Li2HgGeTe3In (Cm) by ML-HSE06 -> predicted VBM–CBM gap 1.06 eV